# Neural-network predictions for possibly hypothetical materials

[ML-RPBE] In₉Rh₄Tm₁₁(111) slab (No. 65): E_ads(H) from RPBE = -0.66 eV